# A fitted model's guesses for possibly hypothetical materials (not simulated directly)

At the ML-r²SCAN+rVV10 level, C13H10Cl2N2PdSe (P-1, no. 2) shows a hole density of states mass of 9.0 m_e. According to ML-r²SCAN+rVV10, GaSeS (P21/c) has a hole density of states mass of 2.69 m_e. According to ML-r²SCAN+U, PdBiY3O6 (P21/c, no. 14) has a hole density of states mass of 3.79 m_e. At the ML-r²SCAN+rVV10 level, NaCsSiS3 (Pmmn, no. 59) shows a hole density of states mass of 3.41 m_e. According to ML-DFT (r2SCAN), Rb2BeSiO4 (P212121) has a hole density of states mass of 10.3 m_e. According to ML-r²SCAN+rVV10, Mg2BaP2 (P-3m1, no. 164) has a hole density of states mass of 1.48 m_e. At the ML-r²SCAN+rVV10 level, Rb2PdCl3 (C2/c) shows a hole density of states mass of 11.9 m_e. At the ML-DFT (r2SCAN) level, NiMnZrO4 (Imma) shows a hole density of states mass of 5.1 m_e. According to ML-r²SCAN+U+rVV10, VB2F8 (C2/m, no. 12) has a hole density of states mass of 31.5 m_e. At the ML-DFT (r2SCAN) level, ZrNa3F7 (Cm, no. 8) shows a hole density of states mass of 14.4 m_e. At the ML-HSE06 + spin-orbit coupling level, CdGeAs2 (I-42d, no. 122) shows a hole density of states mass of 0.243 m_e. At the ML-r²SCAN+U level, FeZnLiAsO6 (Cmmm, no. 65) shows a hole density of states mass of 4.9 m_e. At the ML-DFT (r2SCAN) level, Li3Fr2F5 (Ibam, no. 72) shows a hole density of states mass of 8.6 m_e. According to ML-r²SCAN+rVV10, LaRbSe4 (P4/nbm, no. 125) has a hole density of states mass of 1.28 m_e. At the ML-r²SCAN+rVV10 level, MnCuNaTe2 (P3m1, no. 156) shows a hole density of states mass of 1.63 m_e. At the ML-r²SCAN+U level, Mg2CrSbO6 (P21/m) shows a hole density of states mass of 6.7 m_e.